crystal  space group  case  functional  remark  result
Pd₃In₄  I4/mmm  -  ML-r2SCAN  -  B_0 108 GPa
Ga–Mg–O–N glass (25.8 at.% Ga, 22.9 at.% Mg, 30.8 at.% O and 20.5 at.% N)  -  -  ML-HSE06  a learned potential made the glass  estimated band gap (tail states included) 3.1 eV
Ca₂AgAl₇(110) slab  C222  -  ML-r²SCAN+rVV10  -  E_surf 1.1 J/m2
CdMgCl2F2  Cmc21  -  ML-r2SCAN  -  estimated band-gap energy 4.1 eV
non-crystalline CuVHf (atomic ratio Cu:V:Hf = 46:33:21)  -  -  ML-r2SCAN  a learned potential made the glass  formation energy E_f 0.1 eV per atom
Zr4InGaNi4Sb2  I-42d  -  ML-r²SCANh  -  formation energy from the elements -0.8 eV per atom
RuSiGeP(011) slab  Pnma  -  ML-r2SCAN  -  E_surf 1.2 J/m2
NiPtO₂  R3̄m  -  ML-r²SCAN+U  -  rigidity modulus 79 GPa
AsSbTe glass (atomic ratio As:Sb:Te = 39:12:49)  -  -  ML-r²SCAN with HSE06's shift  a learned potential made the glass; this method failed a lab check  estimated optical gap E_opt from Tauc extrapolation 0.6 eV
Zr2GeN4  Fd-3m  neutral N vacancy, N-rich  ML-r²SCAN+D4  -  formation energy E_f 1.1 eV
Y₄Al₆V₂Te₃Pd₅  P1  -  ML-r2SCAN  -  B_0 89 GPa
LiMgAlH₆  R3  -  ML-r2SCAN  -  ε_elec from r2SCAN 3.7
AlSn₂Ge₄Rh  Fm3̄m  -  ML-r2SCAN  -  rigidity modulus 22 GPa
La₅Bi₃Br  P6₃/mcm  -  ML-r²SCAN+rVV10  -  estimated band-gap energy 0.0 eV
Sn–Zn–Al–O glass (27.3 at.% Sn, 4.6 at.% Zn, 3.5 at.% Al and 64.5 at.% O)  -  -  ML-r²SCAN+rVV10  a learned potential made the glass  dens. 6.3 g cm⁻³
Zr₄SnC₂Sb  P6̄m2  -  ML-r2SCAN  -  estimated band-gap energy 0.0 eV
I41md NbP(001) on I-4 InPS4(100)  -  -  ML-r²SCAN+rVV10 with HSE06 band edges  this method failed a lab check  n-type Schottky barrier 1.9 eV
film of InP (110) on NbBO₄ (110)  -  -  ML-r²SCAN+rVV10 with HSE06 band edges  -  valence band offset of InP with respect to NbBO₄ 3.0 eV
Ba₄CaZnTe₂O₁₂  R3̄m  -  ML-HSE06  -  estimated band-gap energy 4.3 eV
ThMo₆Se₂S₆(101̄1) slab  R3̄  from the bulk band edges  ML-HSE06  -  VBM depth below vacuum 5.2 eV
crystalline Ni₃Ir on an a-ZrO₂ substrate, interfacial oxygen 2 nm⁻²  -  -  ML-r2SCAN  a learned potential made the glass  unrelaxed work of separation 2.0 J/m2
BaMn₄MgGeAs₂  P4/mmm  -  ML-r2SCAN  -  formation energy from the elements -0.6 eV per atom
Ti₆Al₄Ga₂Ni₂B₃(0001) slab  P6̄2m  -  ML-r2SCAN  -  workfunction 4.3 eV
HfThNb₂N₆  Cc  -  ML-PBEsol  -  B_0 203 GPa
TiNb₂C(111) slab  Cmmm  -  ML-RPBE  -  adsorption energy of atomic nitrogen at the GGA-RPBE level -2.7 eV
β-AlₓIn₁₋ₓGaO₃ (x = 0.75)/β-AlₓIn₁₋ₓGaO₃ (x = 0.5) heterojunction on a (2̄01) β-Ga₂O₃ substrate  -  -  an ML model of a dielectric-dependent hybrid+SOC  this method failed a lab check  valence band offset of β-Al₀.₇₅In₀.₂₅GaO₃ with respect to β-Al₀.₅In₀.₅GaO₃ -0.4 eV
CaHf₂TaO₆  Immm  -  ML-r2SCAN  -  formation energy from the elements -3.2 eV per atom
Ca₈PdSn₂  C2/m  -  ML-r2SCAN  -  rigidity modulus 18 GPa
AlIn3Ga12As16  C2  (31-1) surface, from the bulk band edges  ML-HSE06  -  VBM depth below vacuum 5.3 eV
MnAl₂  P4/nmm  -  ML-r2SCAN  -  estimated band-gap energy 0.0 eV
amorphous Si41Y32Sc27 oxide  -  -  ML-HSE06  a learned potential made the glass  estimated band gap (tail states included) 5.6 eV
La3AlSn2Se2  I4/mmm  (107) surface  ML-r2SCAN  -  workfunction 3.5 eV